# Predictions of a model fitted to DFT for real and hypothetical materials (not simulated directly)

Within ML-r²SCAN+rVV10, 2L-MnSe2 (remark: this method failed a lab check) is found to have a work of separation W_sep of 0.32 J m-2.
Within ML-r²SCAN+rVV10, 2L-Ni2BiTe2 (remark: this method failed a lab check) is found to have a work of separation W_sep of 0.44 J m-2.
bilayer Ca2N was studied in ML-r²SCAN+rVV10 (remark: this method failed a lab check), where its work of separation W_sep equals 0.50 J m-2.
Within ML-r²SCAN+rVV10, 2L-ZrTe (remark: this method failed a lab check) is found to have a work of separation W_sep of 0.49 J m-2.
2L-Mn(OH)2 was studied in ML-r²SCAN+rVV10 (remark: this method failed a lab check), where its work of separation W_sep equals 0.57 J m-2.
Within ML-r²SCAN+rVV10, 2L-SnP2S6 (remark: this method failed a lab check) is found to have a work of separation W_sep of 0.25 J m-2.
Within ML-r²SCAN+rVV10, bilayer YBr3 (remark: this method failed a lab check) is found to have a work of separation W_sep of 0.16 J m-2.
2L-TaTe4As was studied in ML-r²SCAN+rVV10 (remark: this method failed a lab check), where its work of separation W_sep equals 0.33 J m-2.
2L-Mn2Bi2Se5 was studied in ML-r²SCAN+rVV10 (remark: this method failed a lab check), where its work of separation W_sep equals 0.32 J m-2.
2L-ThTe3 was studied in ML-r²SCAN+rVV10 (remark: this method failed a lab check), where its work of separation W_sep equals 0.29 J m-2.
2L-CaHCl was studied in ML-r²SCAN+rVV10 (remark: this method failed a lab check), where its work of separation W_sep equals 0.36 J m-2.
Within ML-r²SCAN+rVV10, bilayer AgAsP2Se6 (remark: this method failed a lab check) is found to have a work of separation W_sep of 0.27 J m-2.
Within ML-r²SCAN+rVV10, bilayer CaPSe3 (remark: this method failed a lab check) is found to have a work of separation W_sep of 0.21 J m-2.
2L-SrHI was studied in ML-r²SCAN+rVV10 (remark: this method failed a lab check), where its work of separation W_sep equals 0.25 J m-2.
2L-Nb2CS2 was studied in ML-r²SCAN+rVV10 (remark: this method failed a lab check), where its work of separation W_sep equals 0.38 J m-2.
Within ML-r²SCAN+rVV10, 2L-NbOBr2 (remark: this method failed a lab check) is found to have a work of separation W_sep of 0.23 J m-2.